Learned estimates of DFT results for known or invented materials (not calculations).

Compound	Symmetry	Theory	Modulus of rigidity [GPa]
triclinic La3Zr8GaS5	P1	ML-DFT (r2SCAN)	50